compound	space group	method	formation energy with SOC [eV/atom]
IrIn3F	Cmmm	ML-r2SCAN+rVV10	-0.8
Sc5ZrNi6	Immm	ML-DFT (r2SCAN)	-0.4
thallium gold bromide (Tl$_3$Au$_2$Br)	Fd$\bar{3}$m, No. 227	ML-DFT (r2SCAN)	-0.3
Ra$_6$LaSc$_2$As$_3$O$_{18}$	Cmm2, No. 35	ML-r2SCAN+U	-2.8
ThSi2Cl2C	I4/mmm	ML-DFT (r2SCAN)	-1.0
strontium potassium lanthanum telluride (Sr$_3$KLa$_3$Te$_8$)	R$\bar{3}$m, No. 166	ML-r2SCAN+rVV10	-1.8
Bi2CaMnS4Br2	C2/m	ML-DFT (r2SCAN)	-1.1
Y$_6$Zn$_2$Bi intermetallic	Immm, No. 71	ML-DFT (r2SCAN)	-0.4
Hf$_3$In$_{12}$Cu intermetallic	P4/mmm, No. 123	ML-DFT (r2SCAN)	-0.1
Ba$_2$Pt$_2$Nb$_3$Sn intermetallic	Cm, No. 8	ML-DFT (r2SCAN)	-0.5
hafnium zirconium carbide (HfZrC)	P3m1, No. 156	ML-DFT (r2SCAN)	-0.7
ScHfNi$_4$ intermetallic	F$\bar{4}$3m, No. 216	ML-DFT (r2SCAN)	-0.5
Pu$_2$Sc$_3$Ta$_6$NbRh$_6$	P$\bar{3}$c1, No. 165	ML-DFT (r2SCAN)	-0.5
silver bismuth titanium sulfide (Ag$_3$Bi$_3$TiS$_8$)	R$\bar{3}$, No. 148	ML-DFT (r2SCAN)	-0.5
TmPdAg intermetallic	Pnma, No. 62	ML-DFT (r2SCAN)	-0.7
silver zinc antimonide (AgZn$_3$Sb)	Fmmm, No. 69	ML-DFT (r2SCAN)	0.1